Surrogate-model predictions

Formula & Symmetry & System & Method & Remark & Result \\
\hline
beta-Ga2O3 & C2/m & Mg-on-Ga substitution next to substitutional As on the Ga site & ML-predicted HSE06 & shallow levels aren't counted & energy of the +1/-1 transition above the valence band top 3.33 eV \\
cubic Y2O3 & Ia-3 & nearest-neighbour pair of an interstitial Li atom and a single Al atom replacing Y & ML-estimated HSE06 & shallow levels aren't counted & thermodynamic charge transition level (+2/+1) from the valence band 0.69 eV \\
BN & F-43m & nearest-neighbor pair of substitutional S on the N sublattice and Cd substituting for B & ML-HSE06 & shallow levels aren't counted & transition level above valence band (+1/0) 0.75 eV \\
4H-SiC & - & tellurium atom occupying a silicon site beside a Ga_Si substitution & surrogate HSE06 & shallow levels aren't counted & ε(+1/0) − E_V 2.68 eV \\